Ta₂U in Fd-3m | ML-r2SCAN | Poisson's ratio (μ): 0.361
niobium monotelluride in Pnma | ML-r2SCAN | unscreened intraband plasma energy: 2.68 eV